# Neural-network predictions for real and hypothetical materials (not first-principles results)

## Fr6PuNpCl12 (I4/mmm)
ML-r2SCAN+rVV10 results
electron effective mass: 18 electron masses

## BeThN$_{2}$ (#166)
ML-r2SCAN results
electron effective mass: 0.7 electron masses

## C$_{10}$H$_{12}$ClNO$_{3}$ (#4)
ML-r2SCAN+rVV10 results
electron effective mass: 7 electron masses

## Rb$_{5}$Mn$_{5}$Cu$_{5}$Te$_{4}$Se$_{6}$ (#107)
ML-r2SCAN results
electron effective mass: 0.8 electron masses